The numbers that follow are not calculations or measurements: all are machine-learned estimates of what the specified method would give. Some random noise has been added.

With ML-predicted HSE06 hybrid DFT, the association energy (positive = bound) for neutral defects for a defect pair of As incorporated on the O sublattice and Sb incorporated on the O sublattice (AsO–SbO) in cuprite copper(I) oxide is about -0.1 eV.
Estimated binding energy E_b for neutral pair from neutral constituents (isolated defects minus complex) for Se_O–V_O in wurtzite ZnO (No. 186) (ML-predicted HSE06 hybrid DFT): 0.0 eV.
The binding energy (positive if they attract) (between neutral defects) that ML-predicted HSE06 hybrid DFT assigns to a vacancy of Al next to interstitial Cl in zinc-blende AlAs (F-43m) is 2.97 eV.
For a system consisting of the W_Al-N_i complex in 2H-aluminium nitride, the ML-predicted HSE06 hybrid DFT pairing energy (energy released on pairing) for neutral pair from neutral constituents is about 2.5 eV.
Result for the complex formed by the Fe interstitial and the Li interstitial in bixbyite diindium trioxide, ML-predicted HSE06 hybrid DFT level, pair binding energy (energy released on pairing) for neutral pair from neutral constituents: 0.29 eV.
Evaluating the binding energy of the complex for neutral defects (energy cost of separating the pair) for Sn on Y's site next to interstitial Ag in cubic Y2O3 (Ia-3) with ML-predicted HSE06 hybrid DFT gives 0.28 eV.
Within ML-predicted HSE06 hybrid DFT, the complex binding energy (neutral pair from neutral constituents, positive means attraction) for a complex of substitutional Ag on the W site and substitutional Cu on the W site in 2H-tungsten diselenide comes to about 0.8 eV.
ML-predicted HSE06 hybrid DFT puts the pairing energy for neutral defects (> 0 is attractive) for the Na_Si–Pd_Si complex in alpha-quartz silica at 4.6 eV.
Result for a vacancy of Zn next to Ca on In's site in InGaZnO4 (P2/m, an ordered alloy), ML-predicted HSE06 hybrid DFT level, E_bind (neutral defects, isolated defects minus complex): -0.2 eV.
The ML-predicted HSE06 hybrid DFT result for the neutral-pair binding energy (positive when the pair is more stable than its separate neutral parts) of one Co atom adsorbed on the sheet and a single H atom replacing Se side by side in monolayer WSe2 is 2.3 eV.
At the ML-predicted HSE06 hybrid DFT level, the binding energy Eb (energy released on pairing) for neutral pair from neutral constituents for the Pt-Mo pair (Pt_i–Mo_i) in antiferrodistortive strontium titanium trioxide is 1.1 eV.
Applied to Se on Te's site next to interstitial B in ZnTe (F-43m), ML-predicted HSE06 hybrid DFT gives the binding energy (positive if they attract) (between neutral defects) as 1.4 eV.
Entry for Br on Se's site next to interstitial Ru in zinc-blende ZnSe (F-43m): ML-predicted HSE06 hybrid DFT pair binding energy (energy cost of separating the pair) for neutral pair from neutral constituents = about 0.5 eV.
For reference, the ML-predicted HSE06 hybrid DFT pairing energy (positive means attraction) for neutral pair from neutral constituents for Br on O's site next to Br on O's site in theta-Al2O3 (C2/m) is -2.3 eV.
What does ML-predicted HSE06 hybrid DFT give for the binding energy for neutral pair from neutral constituents (positive means attraction) of a tin–yttrium defect pair (Sn_C–Y_C) in diamond (carbon)? 0.2 eV.
As for B_i-Cr_i in HZO (Pc, monoclinic, atomically ordered alloy), the pairing energy for neutral pair from neutral constituents (positive = bound) with ML-predicted HSE06 hybrid DFT comes out at -0.25 eV.
